Estimated by a model fitted to DFT

surrogate HSE06 predicts that Ta replacing a Hf atom beside a Sc atom occupying a Hf site in monoclinic HfO2 (remark: shallow levels aren't counted) has a E(0/-1) − E_VBM of 4.79 eV.